> what's the room-temperature ML-estimated energy gap of Gd5O4(SO3)2Br3?
5.10 eV
> what's the room-temperature ML-estimated energy gap of Na1.5K1.5TaF8?
6.49 eV
> what's the room-temperature ML-estimated energy gap of BaScAgSe2S?
2.56 eV
> what's the room-temperature ML-estimated energy gap of V0.08Te0.92CF3?
2.29 eV
> what's the room-temperature ML-estimated energy gap of Li2PtSe2?
2.47 eV
> what's the room-temperature ML-estimated energy gap of CsO3Sb?
4.02 eV
> what's the room-temperature ML-estimated energy gap of Mg11Si19?
1.15 eV
> what's the room-temperature ML-estimated energy gap of FMo4O14Rb5 (#15)?
4.59 eV